ML-r2SCAN+rVV10 and r2SCAN predicts that Mg3CdS4 [P-43m] has a largest shear d of 10.4 pC/N.
ML-r2SCAN+U predicts that MnMoO4 [P21/c] has a vibrational free energy (298 K) of 34 meV/atom.